Estimated by a model fitted to DFT

compound; method; remark; W_sep [J/m^2]
YPt2(100) [Fd-3m] deposited on ErMg(110) [Pm-3m]; ML-predicted r2SCAN+rVV10; -; 3.2
ThNi2(0001) [P6/mmm] deposited on SrMg2Sb2(0001) [P-3m1]; ML-predicted r2SCAN+rVV10; this method failed a lab check: work of separation; 2.1
TaC(100) [Fm-3m] deposited on LiGa(111) [Fd-3m]; ML-predicted r2SCAN+rVV10; -; 1.3
P42/mnm MoO2(100) on P213 PdGa(110); ML-predicted r2SCAN+rVV10; -; 1.2